These calculated values have been blurred a little, so none is exact.

For the Al_Sc–N_O pair in bixbyite O3Sc2, approximate PBE0 gives the (2+/0) CTL above the VBM as about 2.40 eV.
The approximate r²SCAN+rVV10 with HSE06 band edges data give the valence band offset Ev(film) − Ev(substrate) for the MgTi2O5(001)/Ca2Al2O5(010) heterointerface as about -0.75 eV.
Question: For diffusion of the Ag_Au-V_Au complex in Au, what is the activation energy of the diffusion coefficient in approximate r2SCAN? Answer: 1.3 eV.
According to approximate HSE06, the pair binding energy (positive means attraction) for EF at the CBM for the F_O–V_O pair in c-In2O3 equals -0.10 eV.
Entry for P in place of Ge or Si at the interface of Si0.5Ge0.5 on Si(110) (1.19×10¹⁴ per cm²) (remark: the alloy is an ordered stand-in): approximate r2SCAN interface segregation energy with respect to a bulk-like site in Si0.5Ge0.5 = -0.08 eV.
The approximate HSE06 value of the dopant segregation energy (interface minus Ge bulk) for substitutional Mg on Ge or Si sites at the Ge/Si(110) interface (2D concentration of 1.59×10¹⁴ atoms per cm²) is about 0.0 eV.
